These calculated values have been blurred a little, so none is exact

approximate HSE predicts that the (Sn_In + Al_Zn) complex in IGZO in P2/m (compositionally ordered alloy) has a binding energy (positive if they attract) (Al_Zn(+1) + Sn_In(+1) → Al_Zn–Sn_In(+2)) of -0.41 eV. approximate HSE gives the (Ba_Hf + Al_Hf) complex in monoclinic hafnium oxide a binding energy (positive if they attract) (Fermi level at the conduction band's bottom) of 0.78 eV. approximate HSE predicts that the (Y_Al + Cl_O) complex in sapphire (alumina) has a binding energy (positive if they attract) (Cl_O(+1) + Y_Al(0) → Cl_O–Y_Al(+1)) of 0.49 eV. approximate HSE predicts that interstitial F next to interstitial O in 4H-SiC in P63mc has a binding energy (positive if they attract) (between neutral defects) of 2.15 eV. approximate HSE gives the (Zn_Si + Sn_Si) complex in diamond cubic silicon in Fd-3m a binding energy (positive if they attract) (between neutral defects) of 0.86 eV. approximate HSE gives the (Ga_i + Al_Ga) complex in beta-gallium oxide a binding energy (positive if they attract) (between neutral defects) of -0.27 eV. approximate HSE gives the (V_O + Sr_Hf) complex in HZO in Pc (compositionally ordered alloy) a binding energy (positive if they attract) (Fermi level at the conduction band's bottom) of -0.28 eV. approximate HSE predicts that the (V_Ge + C_Ge) complex in alpha-germanium has a binding energy (positive if they attract) (C_Ge(0) + v_Ge(0) → C_Ge–v_Ge(0)) of 0.28 eV. approximate HSE predicts that the (H_i + V_Ge) complex in hexagonal germanium dioxide (remark: v_Ge–H_i(-3) may not be converged; v_Ge–H_i can rearrange into a lower defect; v_Ge(-4) may not be converged; v_Ge can rearrange into a lower defect) has a binding energy (positive if they attract) (v_Ge(-4) + H_i(+1) → v_Ge–H_i(-3)) of 4.08 eV. approximate HSE predicts that the (Se_S + Nb_Mo) complex in 2H-molybdenum disulfide has a binding energy (positive if they attract) (Nb_Mo(-1) + Se_S(0) → Nb_Mo–Se_S(-1)) of 0.27 eV. approximate HSE gives Ge on Ga's site next to Sn on Ga's site in wurtzite GaN in P63mc a binding energy (positive if they attract) (Fermi level at the conduction band's bottom) of -0.33 eV. approximate HSE predicts that the (Ge_Si + Ge_Si) complex in β-silicon nitride has a binding energy (positive if they attract) (Fermi level at mid-gap) of 0.22 eV. approximate HSE predicts that the (La_Zr + F_O) complex in baddeleyite (zirconia) has a binding energy (positive if they attract) (between neutral defects) of 4.69 eV.